Formula  Space group  Functional  Spin-splitting coefficient α$_{CB}$ [eV Å]
monoclinic ThSeS  No. 4  ML-r2SCAN + SOC  0.0785
trigonal CsIn$_{4}$CuAs$_{2}$P$_{2}$Se$_{9}$  No. 163  ML-r2SCAN + SOC  0.0000
triclinic C$_{14}$H$_{10}$INO$_{3}$S  No. 2  ML-r2SCAN + SOC  0.0000
Na2Ag2HgCl6  C2/m  ML-r2SCAN + SOC  0.0000
triclinic TlInAs$_{2}$O$_{7}$  No. 2  ML-r2SCAN + SOC  0.0000
Rb4Ba3F10  I4/mmm  ML-r2SCAN + SOC  0.0000
tetragonal mercury indium sulfide  No. 82  ML-r2SCAN + SOC  0.0805
triclinic Sn$_{8}$H$_{18}$O$_{12}$Nb  No. 2  ML-r2SCAN + SOC  0.0000
monoclinic Cd$_{3}$UO$_{6}$  No. 14  ML-r2SCAN + SOC  0.0000
rhombohedral Rb$_{6}$SrBr$_{8}$  No. 148  ML-r2SCAN + SOC  0.0000
rhombohedral BiScSe$_{3}$  No. 160  ML-r2SCAN + SOC  1.2952
C8H20AlSO  P-1  ML-r2SCAN + SOC  0.0000
BaCa2Y3As3S3  R3m  ML-r2SCAN + SOC  0.0920
monoclinic LiSnO(PO$_{4}$)  No. 15  ML-r2SCAN + SOC  0.0000
Ag2BiF5  Cmcm  ML-r2SCAN + SOC  0.0000
K3AuGe4  Pmmn  ML-r2SCAN + SOC  0.0000
monoclinic LiYI$_{4}$  No. 12  ML-r2SCAN + SOC  0.0000
LaBi7Ge6O24  P1  ML-r2SCAN + SOC  0.7220
monoclinic Ba$_{4}$Sn$_{2}$PtO$_{9}$  No. 14  ML-r2SCAN + SOC  0.0000
monoclinic AcHBr$_{2}$  No. 11  ML-r2SCAN + SOC  0.0000
triclinic ScTa$_{2}$InPd$_{2}$O$_{12}$  No. 2  ML-r2SCAN + SOC  0.0000
hexagonal ordered Cs$_{2.5}$Na$_{0.5}$Sb  No. 194  ML-r2SCAN + SOC  0.0000
orthorhombic SrGeSeO  No. 62  ML-r2SCAN + SOC  0.0000
Na3Ca2PaSe6  C2/m  ML-r2SCAN + SOC  0.0000